Within ML-r²SCAN+rVV10 with HSE06 band edges, a LaBi(100) contact to La2SiO5(010) (remark: this method failed a lab check) is found to have an electron barrier of 2.00 eV. Within ML-HSE, C6H10Cl4N2O (P2_1/c) is found to have a predicted band gap of 4.35 eV. Within ML-r²SCAN, a (151) slab of La2Rh (Cmcm) is found to have a surface energy of 0.70 J/m2. Within ML-r²SCAN, a (13-1) slab of Na2CdSnTe2S2 (C2) is found to have a surface energy of 0.30 J/m2. Within ML-r²SCAN, Fe2Ni8Sn (C2/m) is found to have a plasma frequency of 4.80 eV. Within ML-r²SCAN, a (01-12) slab of LaCr4Se8 (R-3m) is found to have a work function of 5.36 eV. Ag3Mg2F7 (I4/mmm) was studied in ML-r²SCAN+U, where its bulk modulus equals 86 GPa. Ga2GeO5 (C2/c) was studied in ML-r²SCAN, where its hole mass equals 3.04 m_e. BaSrGa4Rh4O14 (P-1) was studied in ML-r²SCANh, where its static dielectric constant equals 10.9. NdSmBi2O8 (C2/c) was studied in ML-r²SCAN, where its bulk modulus equals 130 GPa. A neutral vacancy on the barium sublattice (V_Ba) in BaPd3Sn (I4mm) (Ba-rich) was studied in ML-r²SCAN+rVV10, where its formation energy equals 3.97 eV. Within ML-BEEF-vdW, on RPBE's structures, a (210) slab of ScIr2 (Pnma) is found to have an adsorption energy of H by BEEF-vdW of -0.74 eV. a NiTi electrode on amorphous ZrO2, interfacial oxygen 7 nm⁻² was studied in ML-r²SCAN (remark: a learned potential made the glass; this method failed a lab check), where its effective work function equals 3.80 eV. Within ML-r²SCAN, a (102) slab of Bi2ScGaO6 (I-4) is found to have an ionization potential of 5.67 eV. Ba14Y3Mg21Zn3 (I-4m2) was studied in ML-GGA-PBEsol, where its resistivity at 300 K equals 128 μΩ cm. Within ML-r²SCAN+rVV10 with HSE06 band edges, O on P's site in RaMn2P2 (I4/mmm) (in the growth that favours it most) (remark: further charges may be stable) is found to have a formation energy with Fermi level in mid gap of 1.77 eV.